Surrogate-model predictions

cubic HfN(100)/orthorhombic PtO₂(010) junction; surrogate r2SCAN+rVV10 (remark: this method failed a lab check: work of separation); W_sep: 4.58 J m-2